CaNiSb is known to have a room-temperature ML-estimated second-order elastic constant C33 of 110 GPa.